Rough figures, taken from calculations and perturbed at random.

Within the approximate r2SCAN approximation, the unrelaxed Wad for BaNb on amorphous HfO2 (remark: a learned potential made the glass) takes the value about 2.6 J/m^2.
Approximate r2SCAN predicts the metastable (0/−) defect level above the top of the valence band for O at the N position paired with a N interstitial in w-AlN to be about 3.12 eV.
The approximate r2SCAN prediction for the upper-bound migration barrier for 3D percolation of Fe interstitial migration in ordered ferroelectric HfZrO4 (Pc, q = 0, unpaired electrons: 2) is 2.8 eV.
With approximate r2SCAN+rVV10, the interfacial work of separation for hexagonal Ru(10-10) deposited on cubic GeTe(100) (remark: this method failed a lab check: work of separation) is about 2.85 J/m^2.
Here the migration barrier in all three dimensions for H interstitial migration in fcc Ag (Fm-3m) is given by approximate r2SCAN as 0.4 eV.
The value we adopt for the approximate HSE06 highest transition-state energy among solute hops of V_O-mediated F_O diffusion in bixbyite In2O3 (Ia-3, q = +3) (remark: The guest and the vacancy have formal charges of one sign, so they may repel, and be kept together only by the definition) is 0.82 eV.
Approximate r2SCAN | vanadium in Ag at 600 K | minimum segregation energy | about 0.0 eV
In the case of a SnO/BiTeCl heterobilayer, the conduction-band edge of SnO above that of BiTeCl from approximate r2SCAN+rVV10 with HSE06 band edges is about 3.2 eV.
Checked the approximate r2SCAN energy of the lowest-lying structure found with net charge 0 and pair distance 3.15 Å, referenced to the closest pair for Al at the Si position paired with P at the C position in 4H-SiC and got -0.21 eV.
Approximate r2SCAN puts the minimum segregation energy for Au in Pd at 800 K at about -0.12 eV.
Checked the approximate HSE06 migration barrier Em in the [1 -1 0] direction for Ga migration by the vacancy mechanism in GeO2 (P42/mnm, rutile, on Ge's site, paired with a vacancy of Ge, charge -5) (remark: The guest and the vacancy have formal charges of one sign, so they may repel, and be kept together only by the definition) and got about 2.7 eV.
Entry for Pb in place of Ge at the interface of GaAs on Ge(001) (1.55×10¹⁴ per cm²): approximate HSE06 band offset shift (GaAs − Ge) = 0.1 eV.
For the E(N site, 1st atomic layer of Al0.25Ga0.75N) − E(main interface site) of the S-on-N substitutional defect at the interface of Al0.25Ga0.75N on (0001)-oriented GaN (impurity sheet density 2.85×10¹⁴ cm⁻²), approximate HSE06 yields 0.0 eV.
We consider Si0.5Ge0.5 on (001) Si with As substitution for either Ge or Si at the interface (impurity sheet density 0.84×10¹⁴ cm⁻²) (remark: the alloy is an ordered stand-in), for which the approximate r2SCAN energy of segregation from the silicon interior to the interface is about 0.0 eV.
Applied to Cu as an interstitial at the interface of In0.25Ga0.75N on GaN(0001) (2.85×10¹⁴ per cm²), approximate r2SCAN gives the interstitial site energy in the bulk-like region of GaN, referenced to the main interfacial site as 0.46 eV.
